{"compound": "Sr2SnS4", "space_group": "P2_1/c", "method": "ML-r2SCAN", "bulk modulus [GPa]": 37.2}
{"compound": "ordered Zr0.75Ti0.25Co2", "space_group": "R3m", "method": "ML-r2SCAN", "bulk modulus [GPa]": 170}
{"compound": "NaAg2InF6", "space_group": "C2/m", "method": "ML-r2SCAN", "bulk modulus [GPa]": 50.6}
{"compound": "Ca2MgPt3Ga4", "space_group": "C2/m", "method": "ML-r2SCAN", "bulk modulus [GPa]": 89}
{"compound": "NaZr2TaN4", "space_group": "R-3m", "method": "ML-PBEsol", "bulk modulus [GPa]": 179}
{"compound": "Na2LiGaP2", "space_group": "Cmce", "method": "ML-r2SCAN", "bulk modulus [GPa]": 42.7}
{"compound": "CrRu22B6", "space_group": "I-4m2", "method": "ML-r2SCAN", "bulk modulus [GPa]": 306}
{"compound": "Be4AlV2BMo", "space_group": "P4/mmm", "method": "ML-r2SCAN", "bulk modulus [GPa]": 167}